## Sc4GaAg2B3 (space group Immm, no. 71)
ML-DFT-r2SCAN results
resistivity ρ at 300 K: 39.5 μΩ-cm

## NiTe2 contact to monolayer Bi2Te3
ML-r2SCAN+rVV10 results
rigid work of separation: 0.29 J/m²

## Sr6Fe2Ir2O15 (space group Pnnm)
ML-r2SCAN+U and PBEsol+U results
low-frequency dielectric constant: 31.7

## ScZn/SiGe (110) interface
ML-r2SCAN with HSE06 band edges results
remark: this method failed a lab check
n-SBH: 0.46 eV